Zn2BeTe3 (space group Cc, No. 9) | ML-r2SCAN meta-GGA | S-wave velocity V_S: 2.32 km/s